Estimated by a model fitted to DFT

BaF2(110) on NdAlO3(10-14)
functional: ML-predicted r2SCAN+rVV10
ideal work of separation: 0.92 J/m^2

Fm-3m NaBr(100) on P4/n SrBr2(001)
functional: ML-predicted r2SCAN+rVV10
ideal work of separation: 0.27 J/m^2

NbIr3(100) on Cu2ZnSnS4(100)
functional: ML-predicted r2SCAN+rVV10
remark: this method failed a lab check: work of separation
ideal work of separation: 3.04 J/m^2

AlB2-type YSi2(11-20) on SrWO4(112)
functional: ML-predicted r2SCAN+rVV10
remark: this method failed a lab check: work of separation
ideal work of separation: 0.75 J/m^2

Cmcm NaAlF4(010) on F-43m HfPdSn(110)
functional: ML-predicted r2SCAN+rVV10
ideal work of separation: 0.47 J/m^2

Ti5Te4(100) on TiO2(110) (P4_2/mnm)
functional: ML-predicted r2SCAN+rVV10
remark: this method failed a lab check: work of separation
ideal work of separation: 0.45 J/m^2

V3Si(100) on tetragonal BaTiO3(100)
functional: ML-predicted r2SCAN+rVV10
remark: this method failed a lab check: work of separation
ideal work of separation: 2.56 J/m^2

YAlO3(100) on ScAlO3(001)
functional: ML-predicted r2SCAN+rVV10
ideal work of separation: 3.49 J/m^2

RbLuSe2(0001) on CuInSe2(110)
functional: ML-predicted r2SCAN+rVV10
ideal work of separation: 0.28 J/m^2

Pm-3m HfRu(110) on Cmmm Nb5B6(010)
functional: ML-predicted r2SCAN+rVV10
ideal work of separation: 4.65 J/m^2

Ti3AlC(100) on TaN(11-20) (P-62m)
functional: ML-predicted r2SCAN+rVV10
ideal work of separation: 3.95 J/m^2

P-62m Pd2Ge(11-21) on R3m NiS(10-11)
functional: ML-predicted r2SCAN+rVV10
ideal work of separation: 1.78 J/m^2

monoclinic MoO2(100) on Ag(110)
functional: ML-predicted r2SCAN+rVV10
ideal work of separation: 1.01 J/m^2

V2AlC(0001) on Pt3Ge(101)
functional: ML-predicted r2SCAN+rVV10
ideal work of separation: 5.39 J/m^2

Zn(0001) on Hf-ended SrHfO3(010) (orthorhombic perovskite structure)
functional: ML-predicted r2SCAN+rVV10
remark: this method failed a lab check: a work of adhesion's change between two substrates
ideal work of separation: 0.77 J/m^2

Y5Si3(0001) on MgI2(0001)
functional: ML-predicted r2SCAN+rVV10
remark: this method failed a lab check: work of separation
ideal work of separation: 0.41 J/m^2

RuO2(101) on Ta2N(0001)
functional: ML-predicted r2SCAN+rVV10
ideal work of separation: 5.92 J/m^2

FeNi3(110) on Zn2SnO4(010) [spinel (110)]
functional: ML-predicted r2SCAN+rVV10
remark: this method failed a lab check: work of separation
ideal work of separation: 2.69 J/m^2

P-6m2 ZrTe(10-10) on Cmcm TaB(111)
functional: ML-predicted r2SCAN+rVV10
ideal work of separation: 1.39 J/m^2

Cmcm HfGe2(010) on Fm-3m PtSn2(110)
functional: ML-predicted r2SCAN+rVV10
ideal work of separation: 1.93 J/m^2

Pb(111) on VN(001) (rock salt structure)
functional: ML-predicted r2SCAN+rVV10
remark: this method has passed no lab check, and failed one on pairs that react
ideal work of separation: 0.89 J/m^2

P4/mbm Hf3Si2(100) on Pnnm RuSb2(010)
functional: ML-predicted r2SCAN+rVV10
remark: this method failed a lab check: work of separation
ideal work of separation: 2.33 J/m^2

Mo3Ga(110) on tetragonal MoO2(100)
functional: ML-predicted r2SCAN+rVV10
ideal work of separation: 2.78 J/m^2

LiPb(10-11) on K2Se3(010)
functional: ML-predicted r2SCAN+rVV10
remark: this method failed a lab check: work of separation
ideal work of separation: 1.47 J/m^2